Properties predicted by machine learning for known or invented materials (not simulated directly).

With ML-r2SCAN, we obtain for Ca2TiTa2N5 (R3m) a volume of 11.4 Å³/atom.
Calculations on the barium zirconium vanadium oxide Ba₈Zr₇VO₂₄ (I4/mmm) with ML-r2SCAN yield a distance to the next valence band of its spin of 0.964 eV.
Calculations on the cerium osmium antimonide CeOs₄Sb₁₂ (Im3̄) with ML-r2SCAN yield an estimated band gap with spin-orbit coupling of 0.06 eV.
With ML-r2SCAN+U, we obtain for Ba₂Ca₄Cu₃O₂₁Si₆(101) surface (Pmm2) (from the bulk band edges) an electron affinity of 3.47 eV.
Calculations on AlAsCo₁₅MnO₂₄S₆ (P1̄) with ML-r2SCAN+U yield a magnon bandwidth of 56 meV.
With ML-r2SCAN+rVV10 with HSE06 band edges, we obtain for a CaO (100)/InS (100) stack, coincidence cell 2 a conduction offset (film less substrate) of 4.63 eV.
With ML-r2SCAN, we obtain for O₄SiSm₂Te (P2₁/c) a cohesive energy of 6.48 eV/atom.
Calculations on Y4Pt12Au (Im-3m) with ML-r2SCAN yield an elastic constant (C11) of 249 GPa.
Calculations on the Ba-Pd-Ga compound Ba₂Pd₃Ga (P6₃/mmc) with ML-r2SCAN yield an interband ε2 (1.5 eV) of 15.4.
Calculations on Ag₄Al₈Au₂In₄La₉ (C2/m) with ML-r2SCAN yield an interband ε2 (1 eV) of 36.6.
With ML-r2SCAN, we obtain for the yttrium copper sulfide Y₂CuS₄ (P2₁/c) a zero point energy of 36.1 meV/atom.
With ML-r2SCAN+rVV10, we obtain for C₆H₆N₄Se₂ (P2₁/c) a longitudinal sound speed of 3.16 km/s.
Calculations on PtSb (101̄0) deposited on CuTe (001) with ML-r2SCAN+rVV10 yield a contact potential of 0.02 eV.
Calculations on Au₃Bi₉Co₄Mn₃Pt₂ (P2₁/m) with ML-r2SCAN yield a vibrational free energy (1000 K) of -529 meV/atom.
Calculations on FrY2GaS5 (I4/mcm) with ML-HSE06 yield an estimated least direct gap of 2.59 eV.
Calculations on MgPtGe2O6 (C2/c) with ML-r2SCAN+U yield a highest phonon frequency of 916 cm-1.